Estimates, from a fitted model

For each compound: ML-estimated thermal conductivity λ [W m⁻¹ K⁻¹]; ML-estimated Debye temperature Θ_D [K]
Ni0.75I0.25 is 18.2 233
BeAl1.96Cr0.04O4 is 25.2 1032
SmNiAs is 8.3 298
Dy1.98Ni0.02O3 is 7.4 389
Zn3Bi2Se2 (C2/m) is 1.15 179
Rb3HoI6 is 0.53 105
AgScS2 is 1.37 264
KRb2GaF6 is 1.58 292